Predictions of a model fitted to DFT for materials that may not exist (not first-principles results).

With ML-r²SCAN, we obtain for orthorhombic Hf5Al (space group Cmmm, #65) a (ρλ)_max (worst transport axis) of 18.3 ×10⁻¹⁶ Ω m².

With ML-r2SCAN+rVV10, we obtain for rhombohedral Pd2As3 (space group R-3c, #167) a (ρλ)_max (worst transport axis) of 18.1 ×10⁻¹⁶ Ω m².